Rb2Dy2ThS6 (C2/m) / ML-HSE06 (remark: 4f levels left out) / estimated bandgap energy 3.5 eV